Machine-learning estimates, not calculations

formula & case & method & result \\
\hline
4H-SiC & cobalt–oxygen complex ($\mathrm{Co_{Si}}$–$\mathrm{O_{C}}$) & ML-estimated HSE & binding energy E$_b$ ($\mathrm{Co_{Si}}$ (q = -2) + $\mathrm{O_{C}}$ (q = +1) -> ($\mathrm{Co_{Si}}$–$\mathrm{O_{C}}$) (q = -1), positive means attraction) 2.53 eV \\
bixbyite In$_2$O$_3$ & tellurium–zirconium complex ($\mathrm{Te_{O}}$–$\mathrm{Zr_{In}}$) & estimated HSE & binding energy E$_b$ (E$_F$ = E$_v$ + E$_g$/2, positive means attraction) 0.02 eV \\